# Predictions of a model fitted to DFT for materials that may not exist (not first-principles results)

ML-r²SCAN predicts that Al2TcO5 (P2_1/c) has a heat of formation of -2.66 eV per atom.